Estimates, from a fitted model

compound | ML-estimated elastic constant C12 [GPa]
Nb0.89Mo0.11, 137
CsRbBr2, 7.4
ErAsO4, 46.6
In2Ni3Ge3O12, 127
Cu2Fe3CoO8 (R-3m), 140
MnRh3, 172
Hg0.08Ba0.92HF (P4/nmm), 28.5
CdCo, 82